ML-r²SCAN+rVV10 gives Pm-3m FeCo(110) on Pm-3m TlBr(110) (remark: this method failed a lab check) a work of separation of 1.09 J/m^2.

ML-r²SCAN+rVV10 gives Fm-3m ScB12(100) on R-3m MgAl2Se4(0001) (remark: this method failed a lab check) a work of separation of 0.36 J/m^2.

ML-r²SCAN+rVV10 predicts that ScSb(100) on Ca3PN(110) (remark: this method failed a lab check) has a work of separation of 0.70 J/m^2.

ML-r²SCAN+rVV10 predicts that YGe3(001) on SrBiO3(010) (remark: this method failed a lab check) has a work of separation of 2.65 J/m^2.